Estimates for ideal, clean interfaces

## hexagonal WB2(0001)/trigonal MgBe2N2(0001)
ML-estimated r2SCAN+rVV10 results
remark: this method failed a lab check: work of separation
work of separation (WoS): 4.08 J/m²